Note: every value here is a machine-learned estimate of the named method's result; none was calculated or measured. Some random noise has been added.

ML-estimated HSE06 predicts the association energy (energy released on pairing, with all species neutral) for the Sb-on-O substitution immediately neighbouring H at an interstitial site in HfZrO4 (Pc) to be 2.4 eV.
The short answer is that the ML-estimated HSE06 pair binding strength (energy by which the neutral pair lies below its separate neutral constituents) for an empty O lattice site directly beside an empty O lattice site in bixbyite Sc2O3 is -0.5 eV.
For the binding energy (neutral pair relative to its separate neutral parts, positive if bound) for Ag at an interstitial site paired with Be substituting for Al at nearest-neighbour distance in AlN, the ML-estimated HSE06 value is 5.8 eV.
For a single Bi atom replacing Ga paired with Zr occupying one Ga site at nearest-neighbour distance in zinc-blende GaP (remark: all defects neutral), the ML-estimated HSE06 defect-pair binding energy is about 0.9 eV.
For substitutional Fe on the Hf site and a single F atom replacing O side by side in polar orthorhombic HfO2, the binding energy (separated minus paired, all defects neutral) at the ML-estimated HSE06 level of theory is 5.1 eV.
[ML-estimated HSE06] The defect-pair binding energy for Zn at a site normally held by Te with the C-on-Mo substitution as its nearest neighbour in monolayer MoTe2 (remark: all defects neutral) is about 1.83 eV.
The neutral-pair binding energy (positive when the pair is more stable than its separate neutral parts) for a single W interstitial as a nearest neighbour of interstitial Nb in rutile TiO2, according to ML-estimated HSE06, is about 0.0 eV.
Modelling a pair of adjacent defects in fluorite CeO2 comprising Sb substituting for O and Zn substituting for Ce with ML-estimated HSE06, one finds that the pair stabilization energy (energy saved by combining two neutral defects into a neutral complex) is 4.37 eV.
Within ML-estimated HSE06, the pairwise binding energy for the Sb monovacancy adjacent to the S interstitial in zinc-blende GaSb (remark: all defects neutral) comes to 3.7 eV.
In this work, the pair binding strength (energy by which the neutral pair lies below its separate neutral constituents) for the first-neighbour pair formed by the Co-on-B substitution and the V_B defect in BAs (F-43m) at the ML-estimated HSE06 level is 2.6 eV.
Result for the nearest-neighbour configuration of a vacancy on the Ga sublattice and an interstitial Mn atom in InGaAs2, ML-estimated HSE06 level, binding energy (energy released when two neutral defects form a neutral pair): about 3.87 eV.
As for an interstitial Mo atom with the Cl interstitial as its nearest neighbour in bixbyite In2O3 (remark: all defects neutral), the pair binding energy with ML-estimated HSE06 comes out at 3.2 eV.
Question: For a single W interstitial adjacent to the H_Se substitutional defect in ZnSe (F-43m), what is the binding energy (separated minus paired, all defects neutral) in ML-estimated HSE06? Answer: about 1.7 eV.
